Output of a DFT surrogate:

Within ML-r²SCAN, quasi-harmonic to first order, Y9Al3B2C4 (space group P-3m1, trigonal) is found to have a r²SCAN orientation-averaged coefficient of linear thermal expansion at 300 K of 9.1 10⁻⁶/K.
TeMgO3 (space group R3, rhombohedral) was studied in ML-r²SCAN, quasi-harmonic to first order, where its r²SCAN orientation-averaged coefficient of linear thermal expansion at 300 K equals 11.4 10⁻⁶/K.
Dy3In3Sb4 (space group I-43d, cubic) was studied in ML-r²SCAN, quasi-harmonic to first order, where its r²SCAN orientation-averaged coefficient of linear thermal expansion at 300 K equals 16.1 10⁻⁶/K.
Be6InPd2C (space group Pm-3m, cubic) was studied in ML-r²SCAN, quasi-harmonic to first order, where its r²SCAN orientation-averaged coefficient of linear thermal expansion at 300 K equals 10.4 10⁻⁶/K.
Within ML-r²SCAN, quasi-harmonic to first order, ordered Ta0.4Nb0.6Ti2Te (space group Cm, monoclinic) is found to have a r²SCAN orientation-averaged coefficient of linear thermal expansion at 300 K of 9.1 10⁻⁶/K.
Within ML-r²SCAN, quasi-harmonic to first order, SnSb2Pd (space group P63/mmc, hexagonal) is found to have a r²SCAN orientation-averaged coefficient of linear thermal expansion at 300 K of 13.4 10⁻⁶/K.
Within ML-r2SCAN meta-GGA, ScTa (space group Fm-3m, cubic) is found to have an orientation-averaged linear expansion coefficient α(300 K) of 7.8 10⁻⁶/K.
NiSc2O4 (space group P4122, tetragonal) was studied in ML-r2SCAN meta-GGA, where its orientation-averaged linear expansion coefficient α(300 K) equals 6.4 10⁻⁶/K.
Within ML-r2SCAN meta-GGA, Al3In2Ga7P12 (space group F-43m, cubic) is found to have an orientation-averaged linear expansion coefficient α(300 K) of 5.0 10⁻⁶/K.
Within ML-r²SCAN, quasi-harmonic to first order, La5P2N (space group P3m1) is found to have a r²SCAN orientation-averaged coefficient of linear thermal expansion at 300 K of 9.5 10⁻⁶/K.
Within ML-r2SCAN meta-GGA, Y5Ni2P (space group I4/mcm, tetragonal) is found to have an orientation-averaged linear expansion coefficient α(300 K) of 13.8 10⁻⁶/K.
Mg3PdCu2 (space group P4/mmm, tetragonal) was studied in ML-r²SCAN, quasi-harmonic to first order, where its r²SCAN orientation-averaged coefficient of linear thermal expansion at 300 K equals 18.5 10⁻⁶/K.